Surrogate-model predictions

estimated r2SCAN+rVV10 predicts that BaZnOS(110) with a CuSe2(001) overlayer (remark: this method failed a lab check: work of separation) has a separation work of 0.74 J/m^2.

estimated r2SCAN+rVV10 predicts that Ti5Si3(10-10) with a HoS(100) overlayer has a separation work of 2.31 J/m^2.

estimated r2SCAN+rVV10 predicts that MgSb2O6(100) with a KBr(100) overlayer has a separation work of 0.44 J/m^2.

estimated r2SCAN+rVV10 gives Fd-3m ScNi2(100) on P213 PdGa(100) a separation work of 3.33 J/m^2.

estimated r2SCAN+rVV10 predicts that BaSnO3(110) with an InGaO3(0001) overlayer has a separation work of 1.83 J/m^2.

estimated r2SCAN+rVV10 gives Ba3Nb2O8(0001) with a LaRh2(111) overlayer (remark: this method failed a lab check: work of separation) a separation work of 1.11 J/m^2.

estimated r2SCAN+rVV10 gives In(101) bonded to NaTaO3(010) (remark: this method failed a lab check: a work of adhesion's change between two substrates) an ideal work of separation (W_sep) of 0.51 J/m^2.

estimated r2SCAN+rVV10 predicts that Pnma Cr3C2(001) on Amm2 BaTiO3(100) (remark: this method failed a lab check: work of separation) has a separation work of 3.38 J/m^2.

estimated r2SCAN+rVV10 predicts that TlI(001) with a NbB(010) overlayer (remark: this method failed a lab check: work of separation) has a separation work of 1.41 J/m^2.

estimated r2SCAN+rVV10 gives HoN(100) with a ZrTe2(0001) overlayer (remark: this method failed a lab check: work of separation) a separation work of 0.47 J/m^2.

estimated r2SCAN+rVV10 predicts that KNbO3(100) with a LiCl(100) overlayer has a separation work of 0.3 J/m^2.

estimated r2SCAN+rVV10 predicts that Rb2P3(001) with a NbB(001) overlayer (remark: this method failed a lab check: work of separation) has a separation work of 1.17 J/m^2.

estimated r2SCAN+rVV10 predicts that SrP(10-10) with a ScPd3(100) overlayer (remark: this method failed a lab check: work of separation) has a separation work of 2.18 J/m^2.

estimated r2SCAN+rVV10 predicts that TmOI(001) with a RbHoS2(11-20) overlayer has a separation work of 0.25 J/m^2.

estimated r2SCAN+rVV10 predicts that TiRu(110) with a Fe(110) overlayer has a separation work of 4.63 J/m^2.

estimated r2SCAN+rVV10 gives P4/nmm HfSiS(001) on Fm-3m BaO(100) (remark: this method failed a lab check: work of separation) a separation work of 0.44 J/m^2.

estimated r2SCAN+rVV10 gives CoSn(10-10) with an Ac(110) overlayer a separation work of 2.63 J/m^2.

estimated r2SCAN+rVV10 gives GaAs(110) with a NdCd(110) overlayer (remark: this method failed a lab check: work of separation) a separation work of 1.89 J/m^2.

estimated r2SCAN+rVV10 predicts that TiSi(210) with a NiSb(10-10) overlayer has a separation work of 1.59 J/m^2.

estimated r2SCAN+rVV10 predicts that monoclinic MoO2(100) with a ScPt3(111) overlayer has a separation work of 2.46 J/m^2.

estimated r2SCAN+rVV10 predicts that CuCl(110) with a LiGa(111) overlayer (remark: this method failed a lab check: work of separation) has a separation work of 0.92 J/m^2.

estimated r2SCAN+rVV10 gives Si(100) with a ZrMo2(111) overlayer (remark: this method failed a lab check: work of separation) a separation work of 4.37 J/m^2.

estimated r2SCAN+rVV10 gives NbAs2(20-1) with a PtAl(110) overlayer a separation work of 2.39 J/m^2.

estimated r2SCAN+rVV10 predicts that Imma Zn2SnO4(010) [spinel (110)] on F-43m SiC(110) has a separation work of 4.63 J/m^2.

estimated r2SCAN+rVV10 predicts that LaSeF(10-12) with a WC(10-11) overlayer (remark: this method failed a lab check: work of separation) has a separation work of 2.09 J/m^2.

estimated r2SCAN+rVV10 predicts that GaSb(111)B with a Ni3Si(111) overlayer (remark: this method failed a lab check: work of separation) has a separation work of 2.16 J/m^2.

estimated r2SCAN+rVV10 predicts that Sn(100) bonded to TiSi(110) (remark: this method has passed no lab check, and failed one on pairs that react) has an ideal work of separation (W_sep) of 1.59 J/m^2.

estimated r2SCAN+rVV10 gives hexagonal YSi2(11-20) with a LaZn5(11-21) overlayer a separation work of 1.79 J/m^2.

estimated r2SCAN+rVV10 predicts that Fm-3m HgF2(111) on Fm-3m SrF2(111) has a separation work of 1.17 J/m^2.

estimated r2SCAN+rVV10 predicts that Ag(111) bonded to MgF2(101) (remark: this method failed a lab check: a work of adhesion's change between two substrates) has an ideal work of separation (W_sep) of 0.42 J/m^2.

estimated r2SCAN+rVV10 predicts that hexagonal YSi2(10-11) with a PtSn2(110) overlayer has a separation work of 1.35 J/m^2.

estimated r2SCAN+rVV10 predicts that Pd3Sn(111) with a Co2MnSi(211) overlayer has a separation work of 3.37 J/m^2.